# Estimates from a network trained on simulations for possibly hypothetical materials (not first-principles results)

Calculations on Al3PtPdIrZr3 (P-6) with ML-r²SCAN yield an E_coh (SOC) of 5.79 eV per atom.
With ML-r²SCAN, we obtain for La2MgPt3P4 (P-4m2) an E_coh (SOC) of 4.97 eV per atom.